| formula | space group | functional | lowest plasmon energy ħω_pl [eV] |
|---|---|---|---|
| Ti6Ru7Al | R-3 | ML-r2SCAN | 12.6 |